Values estimated by a neural network for materials that may not exist (not simulated directly):

When ordered Hf0.25Zr0.75N (space group No. 166) is calculated with ML-r²SCAN, the intrinsic resistivity at 300 K is 16.4 μΩ-cm.
When LaSr2N3 (space group No. 139) is calculated with ML-r²SCAN, the intrinsic resistivity at 300 K is 86 μΩ-cm.
We ran ML-r²SCAN on Zn3Ni2 (space group No. 139) and found that its intrinsic resistivity at 300 K is 6.2 μΩ-cm.
When AlCuPd4 (space group No. 198) is calculated with ML-PBEsol + spin-orbit coupling, the intrinsic resistivity at 300 K is 14.8 μΩ-cm.
When PtLi2P (space group No. 216) is calculated with ML-PBEsol + spin-orbit coupling, the intrinsic resistivity at 300 K is 38.9 μΩ-cm.
We ran ML-GGA-PBEsol on LaZn2Cr4In16Pd2 (space group I4/mmm) and found that its intrinsic resistivity at 300 K is 55 μΩ-cm.
When Ag2SrSi2 (space group No. 139) is calculated with ML-PBEsol + spin-orbit coupling, the intrinsic resistivity at 300 K is 10.5 μΩ-cm.
We ran ML-r²SCAN on Lu2Pu6Hf3Si8 (space group F-43m) and found that its intrinsic resistivity at 300 K is 172 μΩ-cm.
When Ga8Cu9Y2 (space group No. 166) is calculated with ML-r²SCAN, the intrinsic resistivity at 300 K is 19.1 μΩ-cm.
When CoFeTi8C6 (space group No. 35) is calculated with ML-r²SCAN, the intrinsic resistivity at 300 K is 44.4 μΩ-cm.
We ran ML-GGA-PBEsol on Ti2CuC (space group Amm2) and found that its intrinsic resistivity at 300 K is 39.2 μΩ-cm.
We ran ML-GGA-PBEsol on Mn18Sn7Pd7 (space group P-1) and found that its intrinsic resistivity at 300 K is 135 μΩ-cm.
When Si4C3N (space group No. 166) is calculated with ML-GGA-PBEsol, the intrinsic resistivity at 300 K is 13.5 μΩ-cm.
When NiFeIn3Zn3 (space group No. 10) is calculated with ML-r²SCAN, the intrinsic resistivity at 300 K is 36.6 μΩ-cm.
We ran ML-r²SCAN on Au2SrGe2 (space group No. 139) and found that its intrinsic resistivity at 300 K is 22.0 μΩ-cm.
When Au9In5Sr (space group No. 155) is calculated with ML-r²SCAN, the intrinsic resistivity at 300 K is 28.7 μΩ-cm.
We ran ML-PBEsol + spin-orbit coupling on L21 InAu2Sc and found that its intrinsic resistivity at 300 K is 23.9 μΩ-cm.
When Au2HoSi (space group No. 187) is calculated with ML-r²SCAN, the intrinsic resistivity at 300 K is 39.3 μΩ-cm.
When NbHfN (space group No. 129) is calculated with ML-r²SCAN, the intrinsic resistivity at 300 K is 24.3 μΩ-cm.
When Co4Fe3Mn (space group No. 229) is calculated with ML-GGA-PBEsol, the intrinsic resistivity at 300 K is 3.65 μΩ-cm.
When InPt2Tb4Ge4 (space group No. 12) is calculated with ML-r²SCAN, the intrinsic resistivity at 300 K is 62 μΩ-cm.
When Sm3Tl6Co4Si6Pt (space group No. 139) is calculated with ML-r²SCAN, the intrinsic resistivity at 300 K is 35.0 μΩ-cm.
When Ti2B2N (space group No. 166) is calculated with ML-GGA-PBEsol, the intrinsic resistivity at 300 K is 10.3 μΩ-cm.
We ran ML-GGA-PBEsol on Zn56AgSb3Au4 (space group No. 164) and found that its intrinsic resistivity at 300 K is 19.8 μΩ-cm.
When Ni4V2Zr13Ge3As7 (space group No. 124) is calculated with ML-PBEsol + spin-orbit coupling, the intrinsic resistivity at 300 K is 94 μΩ-cm.
When Ni2HfB2 (space group No. 139) is calculated with ML-r²SCAN, the intrinsic resistivity at 300 K is 13.9 μΩ-cm.
When GaPtBa (space group No. 198) is calculated with ML-PBEsol + spin-orbit coupling, the intrinsic resistivity at 300 K is 65 μΩ-cm.
We ran ML-r²SCAN on ordered Na0.5Li0.5Ti2Se3 (space group No. 146) and found that its intrinsic resistivity at 300 K is 162 μΩ-cm.
When Ge2ZrO (space group Cc) is calculated with ML-r²SCAN, the intrinsic resistivity at 300 K is 39.7 μΩ-cm.
When antifluorite Rh2P is calculated with ML-r²SCAN, the intrinsic resistivity at 300 K is 3.84 μΩ-cm.
When V5Se2 (space group No. 156) is calculated with ML-r²SCAN, the intrinsic resistivity at 300 K is 204 μΩ-cm.
We ran ML-r²SCAN on HgAu2Sm2 (space group No. 127) and found that its intrinsic resistivity at 300 K is 49 μΩ-cm.